Formula	Space group	Functional	Remark	Minimum lattice thermal conductivity [W/(m K)]
hexagonal Ca₂AuAl₃	P6₃/mmc, No. 194	ML-r2SCAN	probably metallic, and in good metals electrons carry most of the heat	0.89